At the ML-r2SCAN level, ScW3 in Immm shows a bulk modulus K of 209 GPa. At the ML-PBEsol level, rhombohedral LiAg4Pd4GeSb3 in R3m shows a bulk modulus K of 109 GPa. At the ML-r²SCAN+rVV10 level, orthorhombic Na5TaS4Cl2 in Amm2 shows a bulk modulus K of 26 GPa. According to ML-r2SCAN, orthorhombic NaGaH4 in Pnma has a bulk modulus K of 16 GPa. At the ML-r2SCAN level, cubic Ba2BiScO6 in Fm-3m shows a bulk modulus K of 137 GPa. According to ML-r2SCAN, Hf2Re3Cr in P63/mmc has a bulk modulus K of 249 GPa. According to ML-r2SCAN, trigonal YAgScGaO6 in P31m has a bulk modulus K of 163 GPa. At the ML-r²SCAN+U level, monoclinic Ni5Al6O8(AsO4)4 in C2/m shows a bulk modulus K of 165 GPa. At the ML-r2SCAN level, rhombohedral AuGeP in R3m shows a bulk modulus K of 78 GPa. At the ML-r2SCAN level, MnFe2Cu in Pmmn shows a bulk modulus K of 132 GPa. According to ML-r2SCAN, GaRh3 in P-3m1 has a bulk modulus K of 236 GPa. According to ML-r2SCAN, trigonal CaLa2Ni6 in P-3m1 has a bulk modulus K of 94 GPa. At the ML-r²SCAN+rVV10 level, cubic Rb2ZrBr6 in Fm-3m shows a bulk modulus K of 17 GPa. According to ML-r²SCAN+U, rhombohedral BaSb2V2O11 in R-3m has a bulk modulus K of 71 GPa. According to ML-r2SCAN, rhombohedral Y6IrO12 in R-3 has a bulk modulus K of 154 GPa. According to ML-r2SCAN, monoclinic LiO2 in P2_1/c has a bulk modulus K of 37 GPa. At the ML-r2SCAN level, hexagonal Y3Mg3PtGe2 in P-62m shows a bulk modulus K of 80 GPa. According to ML-r²SCAN+rVV10, orthorhombic AgBiAsS4 in Imma has a bulk modulus K of 64 GPa. At the ML-r2SCAN level, orthorhombic Nb10Zn2GaB4W6 in Pmc2_1 shows a bulk modulus K of 231 GPa. At the ML-r²SCAN+U level, tetragonal AlTi15O32 in I-4m2 shows a bulk modulus K of 196 GPa. According to ML-r²SCAN+rVV10, monoclinic Cs2PbPoSe in P2_1/m has a bulk modulus K of 14 GPa. At the ML-r2SCAN level, Mn7Se3 in C2/m shows a bulk modulus K of 37 GPa. According to ML-r2SCAN, tetragonal BaCuAgSn2 in I-4m2 has a bulk modulus K of 56 GPa. According to ML-r²SCAN+rVV10, trigonal Y4GeS7 in P-3m1 has a bulk modulus K of 56 GPa.